# ML estimates (not simulated directly)

SnBaRb2Se4 in P2; ML-r2SCAN+rVV10; E_coh: 3.66 eV/atom
NiGeTe in P21/c; ML-r²SCAN; density of states at the Fermi level: 0.250 per eV per atom
AgLaBaTe2S in Cmcm; ML-r2SCAN+rVV10; E_coh: 4.64 eV/atom
RuNiSr3O6 in R-3c; ML-r2SCAN+U; estimated dE_g^dir/d ln V: 0.59 eV
SrVF7 in C2; ML-r2SCAN+SOC; valence-band spin-splitting constant: 0.0637 eV Å
Nb3V3Ge2 in Pmm2; ML-r²SCAN; ε″ (interband, 3 eV): 20.5
InNbRu2 in P4/mmm; ML-r²SCAN; magnetisation μ0M: 0.030 T
Tb2(CN2)3 in R-3c; ML-r²SCAN; sum of IR intensities: 17890 km/mol
RuGeAs in P21/c; ML-r2SCAN shifted to the HSE06 gap; estimated absorption onset energy minus bandgap: 0.341 eV
MnTiP2 in P-3m1; ML-r²SCAN; modulus of elasticity: 199 GPa
Al3Ni4Sc in R-3m; ML-r²SCAN; root-mean-square Fermi velocity: 5.38 ×10⁵ m/s
La2Zn3Ge in Fmmm; ML-r²SCAN; reflectance at the dip: 43.4 %
InAs/In0.5625Ga0.4375P0.375Sb0.625 interface, pseudomorphic on InAs0.6875Sb0.3125(001); ML-HSE06+SOC; estimated band gap Eg of the second layer: 0.321 eV
Sn2Ca3O7 in P4_2/m; ML-r²SCAN; phonon free energy at 200 K: 50.8 meV/atom
LaFe2Sb2 in P42/mmc; ML-r²SCAN; minimum plasma frequency: 1.67 eV
RbSeH in P2_1/m; ML-r2SCAN+rVV10 shifted to the HSE06 gap; E_onset (direct absorption, α = 1/μm): 3.73 eV